Machine-learning estimates, not calculations

[surrogate HSE06] HfSiO4 (I41/amd), Mg_Hf substitutional defect and As on the O sublattice on neighbouring sites (remark: shallow levels aren't counted): E(+5/+3) − E_VBM = 0.66 eV
[surrogate HSE06] alpha-Al2O3 (R-3c), complex of substitutional tin on the aluminum sublattice and a missing aluminum atom (remark: shallow levels aren't counted): transition level below conduction band (+1/0) = 6.99 eV
[surrogate HSE06] zinc-blende GaP, one Mo atom in place of a host Ga atom immediately neighbouring a single O atom replacing P: binding energy (positive if they attract) (Mo_Ga(0) + O_P(+1) → Mo_Ga–O_P(+1)) = 0.78 eV
[ML-predicted HSE06] cubic BN, Nb on the B site next to a Si atom occupying a B site: binding energy with the Fermi level at the valence band's top = -1.37 eV